Properties predicted by machine learning for real and hypothetical materials (not simulated directly)

Task: estimate the ML-r2SCAN meta-GGA result for rhombohedral Al3O3N (R32, #155).
Answer: ΔHf -2.8 eV/atom

Q: What does ML-r2SCAN meta-GGA give for InAlTeO6 (P312)?
A: The estimated band gap Eg is 2.8 eV.

Q: What does ML-r2SCAN meta-GGA give for rhombohedral Sc6MoO12 (R-3, #148) (300 K)?
A: The lattice thermal conductivity without isotope scattering is 4 W m⁻¹ K⁻¹.

Task: estimate the ML-r2SCAN with hybrid band edges result for a film of a-P0.7Si0.3O2.35 on GaAs (remark: a learned potential made the glass; this method failed a lab check).
Answer: ΔEc (P0.7Si0.3O2.35 relative to GaAs) 4.0 eV

Q: What does ML-r2SCAN meta-GGA give for trigonal Fe6Ga2Al (P-3m1, #164)?
A: The plasma frequency is 5.5 eV.

Q: What does ML-HSE06 hybrid DFT give for amorphous Ga67Sr25Al8 oxide (remark: a learned potential made the glass)?
A: The estimated gap with tail states is 4.3 eV.

Task: estimate the ML-r2SCAN+rVV10 result for a neutral Se-site vacancy in triclinic Mn4SeS3 (P-1, #2) (Se-rich growth conditions).
Answer: E_form 3.5 eV

Task: estimate the ML-r2SCAN meta-GGA result for trigonal Ag5HgSbO6 (P-31c, #163).
Answer: ΔHf -0.6 eV/atom

Task: estimate the ML-DFT (PBEsol) result for CaRuO3 (R-3c).
Answer: intrinsic resistivity at 300 K 60 μΩ·cm

Task: estimate the ML model of a dielectric-dependent hybrid + SOC result for β-Ga2O3/β-Al0.75In0.5Ga0.75O3 on β-Al1.25In0.25Ga0.5O3(−201) (remark: this method failed a lab check).
Answer: ΔEc (β-Al0.75In0.5Ga0.75O3 relative to β-Ga2O3) 0.2 eV

Q: What does ML-r2SCAN meta-GGA give for monoclinic Co6NiPd (C2/m, #12)?
A: The plasma frequency is 6.3 eV.

Task: estimate the ML-r2SCAN meta-GGA result for Y in dilute solid solution in cubic iridium (Fm-3m, #225).
Answer: heat of solution with respect to the pure elemental solute -0.7 eV

Q: What does ML-r2SCAN meta-GGA give for the (100) face of monoclinic Y3Mg7Ga4 (C2/m, #12)?
A: The surface formation energy is 1.0 J/m^2.

Q: What does ML-r2SCAN meta-GGA give for orthorhombic Sr2AgF8 (Immm, #71) (300 K)?
A: The lattice thermal conductivity without isotope scattering is 1.8 W m⁻¹ K⁻¹.

Task: estimate the ML-r2SCAN meta-GGA result for tetragonal Li7O2Br3 (I4/mmm, #139) (300 K).
Answer: lattice thermal conductivity without isotope scattering 2.5 W m⁻¹ K⁻¹

Q: What does ML-r2SCAN+U+rVV10 give for trigonal nickel bromate (P321, #150)?
A: The estimated band gap Eg is 3.5 eV.

Q: What does ML-r2SCAN with hybrid band edges give for amorphous Dy0.9Si0.1O1.55 on GaN (remark: a learned potential made the glass; this method failed a lab check; 4f levels left out)?
A: The ΔEc (Dy0.9Si0.1O1.55 relative to GaN) is 1.6 eV.

Q: What does ML-r2SCAN meta-GGA give for trigonal Zr3Zn3Ga2N2 (P321, #150)?
A: The ΔHf is -0.9 eV/atom.

Task: estimate the ML-r2SCAN meta-GGA result for amorphous As46Ge38Te16 (remark: a learned potential made the glass).
Answer: static k value 23

Task: estimate the ML-r2SCAN meta-GGA result for amorphous SiPKOx (Si:P:K = 49:25:26) (remark: a learned potential made the glass).
Answer: static k value 5.2

Task: estimate the ML-r2SCAN meta-GGA result for amorphous Sn51Y46La3 oxynitride with 23% N (remark: a learned potential made the glass).
Answer: estimated gap with tail states 2.4 eV

Task: estimate the ML-HSE06 + SOC result for the GaAs1−xSbx (x = 0.5)/InP interface on In0.0625Al0.9375As(001) (remark: this method failed a lab check).
Answer: ΔEc (InP relative to GaAs0.5Sb0.5) -0.3 eV

Task: estimate the ML-r2SCAN+U result for the Bi_In + In_Bi antisite pair in orthorhombic Bi2In4O9 (Pbam, #55) (charge: 0).
Answer: defect formation energy E_form of a closely spaced antisite pair 1.4 eV

Task: estimate the ML-HSE06 + SOC result for MgS0.3125Te0.6875/Cd0.125Mg0.875Se on InP(001) (remark: this method failed a lab check).
Answer: ΔEv (MgS0.3125Te0.6875 relative to Cd0.125Mg0.875Se) 1.1 eV